Formula & Space group & Theory & Bulk modulus B$_{0}$ [GPa] \\
\hline
RuYBa$_{3}$O$_{6}$ & R-3c, #167 & ML-DFT (r2SCAN) & 108 \\
ZrHfI$_{8}$ & C2, #5 & ML-DFT (r2SCAN) & 8.0 \\
La3RhIn5 & P-62m & ML-DFT (r2SCAN) & 65 \\
Rh$_{3}$FeAl$_{12}$Zr & R-3, #148 & ML-DFT (r2SCAN) & 129 \\
α-Rb$_{2}$C$_{2}$O$_{4}$ & - & ML-DFT (r2SCAN) & 26.7 \\
Be$_{4}$Mg$_{2}$Ca$_{2}$SrP$_{6}$ & Pnma, #62 & ML-r2SCAN+rVV10 & 73 \\
BiCa$_{2}$Li$_{2}$Sb & P-6m2, #187 & ML-r2SCAN+rVV10 & 38.1 \\
Ca4Ti2Si11Ge6Ir13 & P-4m2 & ML-DFT (r2SCAN) & 171 \\
Ti8Ga4AgAu2 & R3m & ML-DFT (r2SCAN) & 127 \\
TaTi10Si10SbSe8 & R-3m & ML-DFT (r2SCAN) & 66 \\
Li$_{3}$GeTe$_{3}$ & P2$_{1}$3, #198 & ML-DFT (r2SCAN) & 19.2 \\
Nb$_{2}$Ta$_{3}$Si$_{5}$ & C2/c, #15 & ML-DFT (r2SCAN) & 203 \\
Mo$_{4}$SrBa$_{3}$O$_{16}$ & P1, #1 & ML-DFT (r2SCAN) & 61 \\
MnLi$_{3}$C & P-4b2, #117 & ML-DFT (r2SCAN) & 39.6 \\
Ni$_{8}$Fe$_{6}$Zr$_{3}$Ge$_{3}$ & P-4, #81 & ML-DFT (r2SCAN) & 168 \\
CrNiAg6 & P4/mmm & ML-DFT (r2SCAN) & 110 \\
Pt$_{2}$LaP$_{2}$ & I4/mmm, #139 & ML-DFT (r2SCAN) & 148 \\
Li2Tm2B2TeO10 & P21/c & ML-DFT (r2SCAN) & 125 \\
HgIrRe$_{2}$Ti$_{3}$ & P4/mmm, #123 & ML-DFT (r2SCAN) & 201 \\
IrSc$_{4}$Sr$_{4}$Br$_{3}$O$_{24}$ & P4$_{3}$, #78 & ML-DFT (r2SCAN) & 96 \\
BiLiSi$_{2}$O$_{6}$ & C2/c, #15 & ML-DFT (r2SCAN) & 83 \\
AuSrGe$_{2}$ & Cmcm, #63 & ML-DFT (r2SCAN) & 67 \\
CrCu$_{3}$S$_{6}$ & P4/m, #83 & ML-DFT (r2SCAN) & 39.4 \\
Pb$_{2}$Rh$_{3}$Ba & P6/mmm, #191 & ML-DFT (r2SCAN) & 104 \\